Predictions of a model fitted to DFT for real and hypothetical materials (not calculations).

Within ML-r2SCAN shifted to the HSE06 gap, Li2 O3 Zr1 in C2/m is found to have a refractive index at 589 nm (along c) of 1.9.
Ag1 Br6 Fr2 La1 in Fm-3m was studied in ML-r2SCAN+rVV10, where its predicted least direct gap with spin-orbit coupling equals 3.7 eV.
the Cu(001)/Ga2O3(01−12) (corundum structure) interface was studied in ML-r2SCAN+rVV10, where its spacing equals 1.8 Å.
Er2 Ni3 Si5 in Ibam was studied in ML-r2SCAN, where its lowest plasmon equals 18 eV.
Ca4 In1 O5 in I4/m was studied in ML-r2SCAN, where its plasmonic quality −ε1/ε2 at 633 nm equals 0.0.
Within ML-r2SCAN+U shifted to the HSE06 gap, Fe7 Nb8 O48 Si8 Tc1 in P42nm is found to have a predicted onset above band gap of 0.32 eV.
Na1 O4 Se1 Tl1 in P31c was studied in ML-r2SCAN, where its distance to the next conduction band equals 0.5 eV.
Within ML-r2SCAN, the Br1 La1 Mo1 O4 (110) surface in C2/m is found to have a filled surface states above valence top of 0.27 eV.